Surrogate-model predictions

| Crystal | Functional | Remark | Ideal work of separation [J/m²] |
|---|---|---|---|
| I4/mcm CoSn2(100) on Fm-3m Ca(110) | surrogate r2SCAN+rVV10 | - | 2.18 |
| Nb4AlC3 (0001) on top of CuAlTe2 (103) | surrogate r2SCAN+rVV10 | this method failed a lab check: work of separation | 2.49 |
| RbI (100) on top of t-ZrO2 (100) | surrogate r2SCAN+rVV10 | - | 0.63 |
| Ti2N (210) on top of YP (100) | surrogate r2SCAN+rVV10 | - | 2.17 |
| Im-3m Mo(110) on Pm-3m YPd3(100) | surrogate r2SCAN+rVV10 | - | 3.98 |
| VB2 (10-11) on top of Pd3Te2 (010) | surrogate r2SCAN+rVV10 | - | 1.9 |
| P6/mmm YCo5(11-21) on P63/mmc Ti3AlC2(0001) | surrogate r2SCAN+rVV10 | - | 4.38 |
| NbPd3 (001) on top of CoPt (101) | surrogate r2SCAN+rVV10 | - | 4.73 |
| F-43m ZnS(100) on P2/c YTaO4(001) | surrogate r2SCAN+rVV10 | - | 1.16 |
| Cmcm VB(010) on Fm-3m TiN(100) | surrogate r2SCAN+rVV10 | - | 5.95 |
| Pm-3m TmMg(110) on P4/nmm CuMnAs(100) | surrogate r2SCAN+rVV10 | - | 2.46 |
| Cs (110) on top of NdRhO3 (100) | surrogate r2SCAN+rVV10 | this method failed a lab check: work of separation | 1.54 |
| Cmcm VB(010) on I-4 Ni3P(100) | surrogate r2SCAN+rVV10 | - | 4.96 |
| V3S (101) on top of InNbO4 (010) | surrogate r2SCAN+rVV10 | this method failed a lab check: work of separation | 2.55 |
| Ta2Se3 (10-1) on top of AgTaF6 (001) | surrogate r2SCAN+rVV10 | this method failed a lab check: work of separation | 0.42 |
| Be (0001)/Pb-terminated PbTiO3 (100) interface | surrogate r2SCAN+rVV10 | this method failed a lab check: a work of adhesion's change between two substrates | 0.59 |
| Cu3Sn (021) on top of HfB2 (10-11) | surrogate r2SCAN+rVV10 | - | 2.84 |
| Pm-3m PdCu3(110) on P4/mmm TiAl(101) | surrogate r2SCAN+rVV10 | - | 3.87 |
| trigonal La2O3 (01-11) on top of CaWO4 (001) | surrogate r2SCAN+rVV10 | - | 1.06 |
| TiSe2 (0001) on top of ThNi2 (10-10) | surrogate r2SCAN+rVV10 | - | 2.07 |
| La2BiO2 (103) on top of Mg (0001) | surrogate r2SCAN+rVV10 | - | 0.9 |
| Pd3B (001) on top of Si2N2O (110) | surrogate r2SCAN+rVV10 | this method failed a lab check: work of separation | 1.91 |
| Ni3Sn4 (100) on top of monoclinic BiVO4 (010) | surrogate r2SCAN+rVV10 | this method failed a lab check: work of separation | 1.28 |
| Ru (0001) on top of CuBS2 (103) | surrogate r2SCAN+rVV10 | this method failed a lab check: work of separation | 2 |